Surrogate-model predictions

Crystal; Case; Theory; Remark; Result
α-Al2O3; extra, interstitial Fe atom beside an Ag atom occupying an Al site; ML-HSE06; shallow levels aren't counted; E(+1/0) − E_VBM 2.31 eV
ferroelectric orthorhombic HfO2; Al on Hf's site next to Ca on Hf's site; estimated HSE06; -; neutral-state association energy 1.23 eV
4H-SiC; nearest-neighbour pair of S substituting for Si and one K atom in place of a host C atom; surrogate HSE06; -; binding energy of the -2 complex 3.36 eV
monoclinic ZrO2; N interstitial and one Zn atom in place of a host Zr atom on neighbouring sites; ML-HSE06; -; energy gain upon Zn_Zr(-1) + N_i(+2) → Zn_Zr–N_i(+1) 2.45 eV
alpha-GaN; complex of tin at a gallium site and interstitial sodium; surrogate HSE06; shallow levels aren't counted; +2/0 charge-state transition energy above the VBM 3.08 eV